Surrogate-model predictions

## P63/mmc AuSn(0001) on P-3m1 Sm2O2S(0001)
estimated r2SCAN+rVV10 results
remark: this method failed a lab check: work of separation
interfacial work of separation: 0.78 J/m^2

## Ir2P(110)/BaWO4(001) interface
estimated r2SCAN+rVV10 results
remark: this method failed a lab check: work of separation
interfacial work of separation: 0.65 J/m^2

## Pm-3m SrTiO3(100) on Cmcm La3TaO7(001)
estimated r2SCAN+rVV10 results
interfacial work of separation: 1.9 J/m^2

## WB2(0001)/NbRu(111) interface
estimated r2SCAN+rVV10 results
interfacial work of separation: 5.07 J/m^2

## Hf3Ge(100)/RbI(100) interface
estimated r2SCAN+rVV10 results
remark: this method failed a lab check: work of separation
interfacial work of separation: 0.63 J/m^2

## Hf3Si2(110)/FeAl6(100) interface
estimated r2SCAN+rVV10 results
interfacial work of separation: 3.49 J/m^2

## PtTe(0001)/NbRu(110) interface
estimated r2SCAN+rVV10 results
interfacial work of separation: 2.36 J/m^2

## Na(110) on LaB6(111) (calcium hexaboride structure)
estimated r2SCAN+rVV10 results
remark: this method has passed no lab check, and failed one on pairs that react
interfacial work of separation: 0.91 J/m^2

## Hf3Ge2(111)/TaSi2(10-10) interface
estimated r2SCAN+rVV10 results
interfacial work of separation: 3.74 J/m^2

## Cu(110)/SrCaSn(100) interface
estimated r2SCAN+rVV10 results
remark: this method failed a lab check: work of separation
interfacial work of separation: 1.69 J/m^2

## Ti2AlN(0001)/CaHBr(001) interface
estimated r2SCAN+rVV10 results
remark: this method failed a lab check: work of separation
interfacial work of separation: 0.44 J/m^2

## SiO2(101) (I-42d)/SrCaGe(100) interface
estimated r2SCAN+rVV10 results
interfacial work of separation: 2.17 J/m^2

## V3Si(100)/TiAl3(112) interface
estimated r2SCAN+rVV10 results
interfacial work of separation: 3.64 J/m^2

## R32 Ni3S2(01-12) on Cmcm HfSi2(021)
estimated r2SCAN+rVV10 results
interfacial work of separation: 2.86 J/m^2

## cubic C(111)/Ca3VN3(010) interface
estimated r2SCAN+rVV10 results
interfacial work of separation: 0.7 J/m^2

## ScB12(111)/TiIr3(100) interface
estimated r2SCAN+rVV10 results
interfacial work of separation: 6.16 J/m^2

## Co2FeAl(111)/Ni3N(0001) interface
estimated r2SCAN+rVV10 results
interfacial work of separation: 4.13 J/m^2

## Pd13Te3(111)/CaGa4O7(20-1) interface
estimated r2SCAN+rVV10 results
remark: this method failed a lab check: work of separation
interfacial work of separation: 1.66 J/m^2

## CuAu(101) deposited on PdCoO2(01−12) (delafossite structure)
estimated r2SCAN+rVV10 results
remark: this method has passed no lab check, and failed one on pairs that react
interfacial work of separation: 1.8 J/m^2

## TiW(100) [bcc (100)]/Nb4O5(100) interface
estimated r2SCAN+rVV10 results
interfacial work of separation: 4.3 J/m^2

## P21/c NdSe2(100) on I4/mmm Sr3Ti2O7(001)
estimated r2SCAN+rVV10 results
interfacial work of separation: 0.6 J/m^2

## MoP2(111)/Pd(100) interface
estimated r2SCAN+rVV10 results
interfacial work of separation: 3.52 J/m^2

## TbHg(100)/WSi2(101) interface
estimated r2SCAN+rVV10 results
interfacial work of separation: 3.39 J/m^2

## Mn2Au(103)/V3B2(100) interface
estimated r2SCAN+rVV10 results
interfacial work of separation: 4.04 J/m^2